# Surrogate-model predictions for possibly hypothetical materials (not simulated directly)

orthorhombic Sc6Pt5Ir [Cmmm, No. 65] | ML-r2SCAN meta-GGA | ωp 6.23 eV
orthorhombic MnTeO4 [Pmn21, No. 31] | ML-HSE06 hybrid DFT | predicted VBM–CBM gap 1.51 eV
(30-1) monoclinic Bi3O4Cl surface [P21/m, No. 11] | ML-r2SCAN meta-GGA | surface formation energy 0.30 J/m2
Y2W6B [R-3m] | ML-r2SCAN meta-GGA | ΔEf 0.01 eV atom⁻¹